Estimates for ideal, clean interfaces

crystal, method, W_sep [J/m2]
SrBiO3(011) with a K3Sb(0001) overlayer, ML-estimated r2SCAN+rVV10, 1